# Values estimated by a neural network for possibly hypothetical materials (not simulated directly)

ML-DD-RSH-CAM predicts that a substitutional potassium impurity at the calcium site in CaSr2O3 [No. 71] (remark: further charges may be stable) has a trap level Et − Ev (1+/0) of 0.94 eV. ML-r²SCAN with hybrid band edges gives Al0.7P0.3O1.31N0.33 on a 4H-SiC substrate (remark: a learned potential made the glass; this method failed a lab check) an Ec(Al0.7P0.3O1.31N0.33) - Ec(4H-SiC) of 1.74 eV.